Surrogate-model predictions

1. monoclinic HfO2, N_O-N_O pair: surrogate HSE06 binding energy (positive if they attract) (N_O(0) + N_O(+2) → N_O–N_O(+2)) 3.17 eV
2. wurtzite GaN (P63mc), Re replacing a Ga atom next to Re on the Ga site: ML-HSE06 fixed-charge binding energy (q = 0) 1.1 eV